Predictions of a model fitted to DFT for known or invented materials:

At the ML-r2SCAN with HSE06 band edges level, a P-on-Ga antisite in ordered In0.75Ga0.25P (P-43m, #215) (in the growth regime where the defect forms most readily) (remark: further charges may be stable) shows a formation energy in the +2 charge state with the Fermi level at the valence band maximum of 0.01 eV.
At the ML-r2SCAN with HSE06 band edges level, As vacancy in BaSiAsN (Cc) (in the growth that favours it most) (remark: further charges may be stable) shows a formation energy in the +2 charge state with the Fermi level at the valence band maximum of 0.69 eV.
At the ML-r2SCAN+rVV10 with HSE06 band edges level, the Bi vacancy in Bi2Al9Sb9 (R3m, #160) (in the growth regime where the defect forms most readily) (remark: further charges may be stable) shows a formation energy in the +2 charge state with the Fermi level at the valence band maximum of 2.07 eV.
At the ML-r2SCAN+rVV10 with HSE06 band edges level, Te-site N in MgTe (P63mc, #186) (in the growth regime where the defect forms most readily) (remark: further charges may be stable) shows a formation energy in the +2 charge state with the Fermi level at the valence band maximum of 2.38 eV.
At the ML-r2SCAN with HSE06 band edges level, Gd-site Eu in Gd3ONS2 (C2/m, #12) (in the growth regime where the defect forms most readily) (remark: further charges may be stable) shows a formation energy in the +2 charge state with the Fermi level at the valence band maximum of 0.87 eV.
At the ML-r2SCAN+rVV10 with HSE06 band edges level, a Se-on-O antisite in Sb8Se3O9 (P-1, #2) (in the growth regime where the defect forms most readily) (remark: further charges may be stable) shows a formation energy in the +2 charge state with the Fermi level at the valence band maximum of 0.35 eV.
At the ML-r2SCAN with HSE06 band edges level, a K-on-Cu antisite in CuSc2KO4 (Cmc21, #36) (in the growth regime where the defect forms most readily) (remark: further charges may be stable) shows a formation energy in the +2 charge state with the Fermi level at the valence band maximum of 2.44 eV.
According to ML-r2SCAN with HSE06 band edges, the In vacancy in In2Ge2O7 (C2/m, #12) (in the growth regime where the defect forms most readily) (remark: further charges may be stable) has a formation energy in the +2 charge state with the Fermi level at the valence band maximum of 3.82 eV.
At the ML-r2SCAN with HSE06 band edges level, a La interstitial in LaOF (P4/nmm, #129) (in the growth regime where the defect forms most readily) (remark: further charges may be stable) shows a formation energy in the +2 charge state with the Fermi level at the valence band maximum of -3.77 eV.
According to ML-r2SCAN with HSE06 band edges, N on O's site in DyBiO3 (Pnma) (in the growth that favours it most) (remark: further charges may be stable) has a formation energy in the +2 charge state with the Fermi level at the valence band maximum of 2.53 eV.
At the ML-r2SCAN+rVV10 with HSE06 band edges level, the In vacancy in Ga4In2Zn3Te12 (Pnma, #62) (in the growth regime where the defect forms most readily) (remark: further charges may be stable) shows a formation energy in the +2 charge state with the Fermi level at the valence band maximum of 1.55 eV.
At the ML-r2SCAN with HSE06 band edges level, interstitial P in Ba2GeSiP4 (Cmc21) (in the growth that favours it most) (remark: further charges may be stable) shows a formation energy in the +2 charge state with the Fermi level at the valence band maximum of 1.06 eV.
According to ML-r2SCAN with HSE06 band edges, interstitial Ba in Ba2La2MgBeO7 (P21/c) (in the growth that favours it most) (remark: further charges may be stable) has a formation energy in the +2 charge state with the Fermi level at the valence band maximum of -0.39 eV.
According to ML-r2SCAN with HSE06 band edges, O on Se's site in Na5Dy2Er3Se10 (P2/m) (in the growth that favours it most) (remark: further charges may be stable) has a formation energy in the +2 charge state with the Fermi level at the valence band maximum of 1.62 eV.
According to ML-r2SCAN with HSE06 band edges, Lu-site Cr in NbLuO4 (Ima2, #46) (in the growth regime where the defect forms most readily) (remark: further charges may be stable) has a formation energy in the +2 charge state with the Fermi level at the valence band maximum of -1.95 eV.
According to ML-r2SCAN with HSE06 band edges, In-site Mg in In2O3 (Pbcn, #60) (in the growth regime where the defect forms most readily) (remark: further charges may be stable) has a formation energy in the +2 charge state with the Fermi level at the valence band maximum of 0.77 eV.